compound; functional; remark; electron barrier [eV]
TiRe/O-terminated diamond(001) Schottky junction; ML-r2SCAN with HSE06 band edges; this method failed a lab check; 3.7
IrGa/AlN(0001) Schottky junction; ML-r2SCAN with HSE06 band edges; this method failed a lab check; 2.8
VGe2 on 3C-SiC(001); ML-r2SCAN with HSE06 band edges; this method failed a lab check; 0.4
Zr3Ga2/c-BN(001) Schottky junction; ML-r2SCAN with HSE06 band edges; this method failed a lab check; 3.1